About these data: all values are estimated by a machine-learned model of the named method and are neither calculated nor measured. Some random noise has been added.

The surrogate HSE06 hybrid DFT result for the pairing energy (positive = bound) for neutral defects of the Cr_Si-Cr_Si associate in zinc-blende SiGe (ordered alloy phase) is 0.5 eV.
The surrogate r2SCAN meta-GGA dopant segregation energy (best interface site relative to the semiconductor interior, negative if the interface is preferred) for gallium occupying one Si site at the AuGa2 (fluorite type)/SiGe (001) interface (remark: an idealized interface) is -0.5 eV.
The segregation energy (negative when the best interface site is more stable than a site inside the semiconductor) for one sulfur atom in an interstitial position at the interface of Si (001) with an overlayer of Pt (fcc) (remark: an idealized interface), according to surrogate r2SCAN meta-GGA, is about -2.1 eV.
With surrogate r2SCAN meta-GGA, the relaxed work of separation (impurity left on the energetically preferred surface) for the interface between Ru (0001) and SnO2 (110) containing 7.8 atoms/nm² of hydrogen (remark: not checked against measurements) is 0.89 J/m².
Property: work of separation; system: Mo (110) on tetragonal zirconia-structured ZrO2 (001) with chlorine at 8.9 atoms per nm² between them (remark: not checked against measurements); surrogate r2SCAN meta-GGA value: 0.0 J/m².
For Ga on Si's site next to Te on Si's site in diamond cubic Si (Fd-3m), the surrogate HSE06 hybrid DFT pair binding energy (neutral pair from neutral constituents, isolated defects minus complex) is about 1.9 eV.
Going by surrogate HSE06 hybrid DFT, the interstitial trapping energy for the N_i defect trapped by a vacant site bordered by four Sb in substitutional positions in diamond-cubic Ge (Fd$\bar{3}$m, cubic) (remark: all defects neutral) should be 0.9 eV.
For the neutral complex binding energy of tin on the Mo sublattice next to one silicon atom in place of a host S atom in 1L MoS2, surrogate HSE06 hybrid DFT yields 1.05 eV.
Going by surrogate r2SCAN meta-GGA, the interfacial segregation energy for the tellurium-on-Si substitution located at the Si (111)/La boundary (remark: an idealized interface) should be -1.3 eV.
Modelling the nearest-neighbour pair of an adsorbed sulfur atom and one bismuth atom in place of a host S atom in 1L WS2 with surrogate HSE06 hybrid DFT, one finds that the pair binding energy (energy of the isolated neutral defects minus that of the neutral pair) is about 0.73 eV.
If surrogate r2SCAN+rVV10 is used for Pb (001) on NiSi (111) with 4.4e14 hydrogen atoms per square centimetre trapped beneath the film (remark: this method has passed no lab check, and failed one on pairs that react), the resulting relaxed adhesion energy (work per area to split the interface, minimized over which surface keeps the impurity) is 1.1 J/m².
The table lists the surrogate r2SCAN meta-GGA segregation energy per dopant atom for silver at an interstitial site located at the SiGe3 (001)/a-Y0.9Hf0.1O1.55 boundary (remark: an idealized interface; a learned potential made the glass) as about -1.38 eV.
We consider TiN (001)/rutile-structured TiO2 (100) with a sheet density of 9.9e14 manganese atoms per cm² between film and substrate (remark: not checked against measurements), for which the surrogate r2SCAN meta-GGA relaxed interfacial work of separation is 1.7 J/m².
